The ML-estimated specific electrical resistance of Co<sub>7</sub>S<sub>8</sub> equals 587 μΩ cm.
The ML-estimated specific electrical resistance of BiNi<sub>4</sub>S<sub>4</sub> equals 19.0 μΩ cm.
The ML-estimated specific electrical resistance of FeVSi equals 110 μΩ cm.
The ML-estimated specific electrical resistance of Ni<sub>3</sub>Ru equals 26.0 μΩ cm.